Estimated by a model fitted to DFT

Task: estimate the ML-estimated r2SCAN+rVV10 result for F-43m LuNiSb(110) with a Fm-3m Al(100) overlayer (remark: this method failed a lab check: work of separation).
Answer: ideal work of separation 2.03 J m-2

Q: What does ML-estimated r2SCAN+rVV10 give for P6_3/mmc Be(0001) with a P4/nmm TaMoN(001) overlayer?
A: The ideal work of separation is 1.72 J m-2.

Q: What does ML-estimated r2SCAN+rVV10 give for Fm-3m Li2S(110) with a Fm-3m RbF(100) overlayer?
A: The ideal work of separation is 0.48 J m-2.

Q: What does ML-estimated r2SCAN+rVV10 give for R-3m Y2C(10-14) with a C2/c Cu6Sn5(001) overlayer?
A: The ideal work of separation is 2.29 J m-2.

Task: estimate the ML-estimated r2SCAN+rVV10 result for Pnma SrSnO3(101) on F-43m CdS(100).
Answer: ideal work of separation 1.36 J m-2

Task: estimate the ML-estimated r2SCAN+rVV10 result for the Sn(100)–B-terminated Mo2B(001) interface (remark: this method has passed no lab check, and failed one on pairs that react).
Answer: ideal work of separation 1.87 J m-2

Q: What does ML-estimated r2SCAN+rVV10 give for R-3c Al2O3(11-23) with a C2/m Nb2Se(100) overlayer (remark: this method failed a lab check: work of separation)?
A: The ideal work of separation is 1.38 J m-2.

Q: What does ML-estimated r2SCAN+rVV10 give for P4_2/mnm RuO2(110) with a Fd-3m TiW(110) [bcc (110)] overlayer?
A: The ideal work of separation is 5.23 J m-2.